Surrogate-model predictions

According to ML-estimated HSE06, Na on Hf's site next to Sn on Hf's site in monoclinic HfO2 in P21/c (remark: shallow levels aren't counted) has a (0/1-) CTL above the VBM of 0.85 eV.
At the ML-predicted HSE06 level, the fluorine–tin complex (Fᵢ–Sn_Si) in 4H-silicon carbide in P6₃mc shows a binding energy for EF at midgap (positive means attraction) of 0.19 eV.
According to ML-HSE06, the sodium–germanium complex (Naᵢ–Ge_Ga) in wurtzite gallium nitride in P6₃mc has a binding energy for neutral pair from neutral constituents (positive means attraction) of -0.36 eV.
At the surrogate HSE06 level, the gold–gold complex (AuSi–AuSi) in diamond cubic silicon shows a binding energy for Au_Si⁰ + Au_Si¹⁺ → (Au_Si-Au_Si)¹⁺ (positive means attraction) of 1.45 eV.